Neural-network predictions

ML-GW (G0W0@HSE06) gives CdMgP₄ (#148) an estimated bandgap energy of 2.12 eV.

ML-r²SCAN predicts that the Al₂O₃/crystalline AlTc interface (remark: a learned potential made the glass) has a work of separation with slabs frozen at the interface geometry of 2.06 J m-2.

ML-r²SCAN predicts that the (0001) facet of P₂SbV₃ (#194) has a WF of 4.99 eV.

ML-r²SCAN gives amorphous Cu73Si15Y12 (remark: a learned potential made the glass) a density (d) of 7.28 g/cm³.

ML-r²SCAN gives B₂BaO₆Zn₂ (#19) (remark: without LO-TO splitting) a highest optical phonon frequency at Γ of 1344 cm-1.

ML-r2SCAN on a learned potential's paths predicts that Va_N migration in GaMg₃N (#221) (path: the easiest) has a migration energy ΔEm of 2.70 eV.

ML-DD-RSH-CAM gives a vanadium substitutional on Al in AlO₆ScTe (#163) (remark: further charges may be stable) a trap level Et − Ev (-1/0) of 4.95 eV.

ML-r2SCAN+rVV10 gives the (210) facet of AuCaI₈Li₂Na (#62) a VBM depth below vacuum of 6.27 eV.